Values estimated by a neural network

ML-HSE06 + spin-orbit coupling run on Hg0.1875Zn0.6875Cd0.125Se/In0.3125Al0.6875As0.4375P0.5625 on ZnS0.4Te0.6(110) (remark: this method failed a lab check) finished: hole barrier from the first layer into the second = -0.27 eV